Estimated by a model fitted to DFT

## alpha-Al2O3, Cr interstitial and Ca on the Al sublattice on neighbouring sites
ML-predicted HSE06 results
reaction energy gain for Ca_Al(-1) + Cr_i(+2) → Ca_Al–Cr_i(+1): 1.22 eV

## 4H-SiC (P63mc), interstitial C next to interstitial Mn
estimated HSE06 results
binding energy (Fermi level at the valence band's top): -0.27 eV

## monoclinic ZrO2, one Fe atom in an interstitial position next to W on the Zr sublattice
estimated HSE06 results
energy released by the reaction W_Zr(+2) + Fe_i(+1) → W_Zr–Fe_i(+3): -0.18 eV

## monoclinic HfO2 (P21/c), Lu at a Hf site paired with a Ni atom at an interstitial site
ML-predicted HSE06 results
binding energy (positive if they attract) (between neutral defects): 3.28 eV

## beta-Ga2O3 (C2/m), Na on Ga's site next to a vacancy of Ga
ML-HSE06 results
binding energy of the complex formed via Na_Ga(-2) + v_Ga(-1) → Na_Ga–v_Ga(-3): -0.19 eV

## HfZrO4 (Pc), empty Zr lattice site and one F atom in an interstitial position on neighbouring sites, an ordered alloy
ML-estimated HSE06 results
neutral complex dissociation energy: 1.88 eV

## α-GaN, nearest-neighbour configuration of a single C interstitial and the As_Ga substitutional defect
ML-predicted HSE06 results
binding energy (positive if they attract) (As_Ga(0) + C_i(0) → As_Ga–C_i(0)): 1.88 eV